Values estimated by a neural network for known or invented materials:

| compound | symmetry | method | α at 589 nm (direct transitions only) [per μm] |
|---|---|---|---|
| Li4TiIrO6 | C2, No. 5 | ML-r2SCAN shifted to the HSE06 gap | 13 |
| PuZnCl4F2 | Cmc21 | ML-r2SCAN+rVV10 shifted to the HSE06 gap | 0 |
| O2P | P1, No. 1 | ML-r2SCAN+rVV10 shifted to the HSE06 gap | 0 |
| LiSr2BiTe | P6_3/mmc, No. 194 | ML-r2SCAN+rVV10 shifted to the HSE06 gap | 4 |
| potassium hexabromotitanate | I4/m, No. 87 | ML-r2SCAN+U+rVV10 shifted to the HSE06 gap | 0 |
| CuNi9O10 | P-1 | ML-r2SCAN+U shifted to the HSE06 gap | 0 |
| Sm3YO6 | Pnnm, No. 58 | ML-r2SCAN shifted to the HSE06 gap | 0 |
| Li4AsBr | R-3m | ML-r2SCAN shifted to the HSE06 gap | 0 |